formula	theory	remark	interfacial cleavage energy [J/m^2]
anti-CdI2-structured diniobium carbide (0001) covered by rhodium(001)	ML-r²SCAN+rVV10	this method failed a lab check	6.22
fluorite-structured lead fluoride (110) covered by indium(101)	ML-r²SCAN+rVV10	this method failed a lab check	0.37